Machine-learning estimates, not calculations

Ba3SnO(100) on YRh2(100) by ML-r2SCAN+rVV10 → work of separation 2.49 J/m2
CdAs2O6(10-11) on BAsO4(100) by ML-r2SCAN+rVV10 → work of separation 0.29 J/m2
AuZn(100) on Ta2Ni(101) by ML-r2SCAN+rVV10 → work of separation 3.96 J/m2
Rh2P(100) on Mo3Si(100) by ML-r2SCAN+rVV10 → work of separation 5.1 J/m2
WC(11-20) on Ni(100) by ML-r2SCAN+rVV10 → work of separation 4.79 J/m2
P6/mmm LaGa2(10-12) on Pnma MoGe2(001) by ML-r2SCAN+rVV10 → work of separation 2.47 J/m2
Sc2Te3(001) on CdSnAs2(110) by ML-r2SCAN+rVV10 → work of separation 0.94 J/m2
PtTe2(0001) on Zr5Te6(11-20) by ML-r2SCAN+rVV10 → work of separation 0.89 J/m2
Nb4AlC3(0001) on ZnSe(111)B by ML-r2SCAN+rVV10 (remark: this method failed a lab check: work of separation) → work of separation 2.76 J/m2
Ta3N5(110) on InPO4(011) by ML-r2SCAN+rVV10 → work of separation 1.45 J/m2
Cu(111) on ZnCN2(110) by ML-r2SCAN+rVV10 (remark: this method failed a lab check: work of separation) → work of separation 0.89 J/m2
Al(111) on SrF2(111) by ML-r2SCAN+rVV10 (remark: this method failed a lab check: work of separation) → work of separation 0.46 J/m2
VNi3(001) on TaSi2(10-10) by ML-r2SCAN+rVV10 → work of separation 4.27 J/m2
Rh(100) on TaB(111) by ML-r2SCAN+rVV10 → work of separation 5.82 J/m2
Pnma CoB(110) on P42/nmc HfO2(100) by ML-r2SCAN+rVV10 (remark: this method failed a lab check: work of separation) → work of separation 1.96 J/m2
Nd(0001) on TiN(100) by ML-r2SCAN+rVV10 → work of separation 1.64 J/m2